Estimated by a model fitted to DFT

estimated HSE06 run on ZrSiO4, diffusing Sn interstitials [+4], zircon-type finished: kinetic barrier to long-range diffusion = 1.26 eV
estimated HSE06 run on C-type Sc2O3, interstitial C in the first coordination shell of Ge occupying one Sc site finished: neutral binding energy = 2.22 eV
surrogate HSE06 run on diamond cubic Si, Al_Si-Mn_i pair finished: neutral complex dissociation energy = 1.69 eV
surrogate HSE06 run on ferroelectric orthorhombic HfO2, nearest-neighbor pair of a Cr interstitial and a Mg_Hf substitution finished: equilibrium binding energy at the conduction band's bottom = -0.43 eV
estimated r2SCAN run on Ge (space group Fd-3m), +1 state of Ta_i, diamond-cubic finished: rate-limiting migration barrier = 1.72 eV
estimated HSE06 run on wurtzite ZnO, one Zr atom in place of a host Zn atom directly beside a single Zn vacancy finished: binding energy (positive if they attract) (Zr_Zn(+2) + v_Zn(-2) → Zr_Zn–v_Zn(0)) = 2.24 eV
ML-estimated r2SCAN run on GeO2 (space group P3121), migration of interstitial B, α-quartz, charge -1 finished: migration barrier = 2.18 eV
ML-HSE06 run on HfSiO4 (space group I41/amd), single Ge atom replacing Si next to a single Ba atom replacing Hf finished: defect-pair binding energy for Ba_Hf(-2) + Ge_Si(-1) → Ba_Hf–Ge_Si(-3) = -0.47 eV
ML-estimated HSE06 run on wurtzite AlN, In at a site normally held by Al as a nearest neighbour of the Co interstitial (remark: shallow levels aren't counted) finished: transition level above valence band (+2/+1) = 1.6 eV
ML-estimated HSE06 run on diamond, S_C substitutional defect directly beside Cl on the C sublattice finished: energy lowering upon pairing, Cl_C(0) + S_C(+1) → Cl_C–S_C(+1) = 2.84 eV
surrogate HSE06 run on hexagonal La2O3, N_O substitutional defect next to the Ge_La substitutional defect finished: reaction energy gain for Ge_La(-3) + N_O(-1) → Ge_La–N_O(-4) = 0 eV
ML-estimated HSE06 run on zinc-blende GaAs, S_As-Mn_i complex (remark: shallow levels aren't counted) finished: position of the +2/+1 level above the VBM = 0.48 eV
surrogate HSE06 run on α-quartz SiO2, substitutional As on the Si sublattice next to Fe substituting for Si finished: neutral binding energy = 3.57 eV
estimated HSE06 run on monoclinic ZrO2, barium on the zirconium site next to molybdenum replacing a zirconium atom finished: binding energy (positive if they attract) (Ba_Zr(-2) + Mo_Zr(+2) → Ba_Zr–Mo_Zr(0)) = 1.17 eV
surrogate HSE06 run on wurtzite BeO, nearest-neighbour pair of Sb occupying one Be site and Cd occupying one Be site (remark: shallow levels aren't counted) finished: +3/+1 level, VBM-referenced = 3.04 eV
ML-predicted HSE06 run on bixbyite In2O3 (space group Ia-3), Se on O's site next to Si on In's site finished: binding energy (positive if they attract) (Se_O(+6) + Si_In(+1) → Se_O–Si_In(+7)) = -0.1 eV
surrogate HSE06 run on 3C-GaP, C interstitial next to one C atom in an interstitial position (remark: shallow levels aren't counted) finished: energy of the +2/+1 transition below the conduction band bottom = 2.2 eV
ML-r2SCAN run on Al2O3 (space group C2/m), interstitial tungsten diffusion, θ-phase, charge 0 finished: migration barrier = 0.94 eV
ML-predicted HSE06 run on hexagonal BN, first-neighbour pair formed by the Hf-on-B substitution and the Li_B substitutional defect finished: binding energy (positive if they attract) (Hf_B(+1) + Li_B(-1) → Hf_B–Li_B(0)) = 2.15 eV
surrogate r2SCAN run on 3C-SiC, N_Si–V_Si pair in charge state +3 finished: long-range migration barrier = 6.68 eV
ML-r2SCAN run on Ag, Zr_Ag + V_Ag complex, fcc finished: migration energy = 0.7 eV
surrogate r2SCAN run on CaF2 (space group Fm-3m), migration of interstitial Hf, fluorite-type, charge +2 finished: migration barrier = 2.4 eV
ML-predicted HSE06 run on YOF (space group R-3m), W migration by the interstitial mechanism, rhombohedral, charge +1 finished: migration barrier = 1.67 eV
surrogate HSE06 run on zinc-blende GaSb, Mn atom at an interstitial site with charge 0 finished: migration energy = 0.31 eV